A fitted model's guesses for materials that may not exist (not simulated directly):

ML-r2SCAN with HSE06 band edges run on CuGe2O5 [Pbam, No. 55], Cu(Ge) defect, optimal growth conditions for forming the defect (remark: further charges may be stable) finished: formation energy with the Fermi level at midgap = 1.77 eV
ML-r2SCAN+rVV10 run on CaF2(111)/TaB2(10-11), coincidence cell 3 (remark: this method failed a lab check) finished: work of interfacial separation = 0.75 J/m^2
ML-r2SCAN+rVV10 run on AgHg2InS4 [Pmn2_1, No. 31], for T = 300 K finished: lattice thermal conductivity κ_pure of isotopically pure material = 0.43 W/(m·K)
ML-r2SCAN+rVV10 run on I4/mmm Cs2HgO2(001) on Fd-3m HfW2(110) (remark: this method failed a lab check) finished: work of interfacial separation = 2.45 J/m^2
ML-DFT-r2SCAN run on Na2TiSe3 [C2/m], (021) surface finished: surface energy per unit area = 0.35 J/m^2
ML-DFT-r2SCAN run on amorphous Fe58P32Si10 (remark: a learned potential made the glass; the modulus is about 15% above a fully relaxed glass's) finished: E = 160 GPa
ML-r2SCAN+rVV10 run on Ir(110)/Mg3Nb6O11(10-10) (remark: this method failed a lab check) finished: work of interfacial separation = 3.13 J/m^2
ML-HSE06 with spin–orbit coupling run on SiGe (6.25% Ge)/SiGe (18.75% Ge) (substrate: Si(001)) (remark: this method failed a lab check) finished: band offset VBM(Si0.9375Ge0.0625) − VBM(Si0.8125Ge0.1875) = -0.13 eV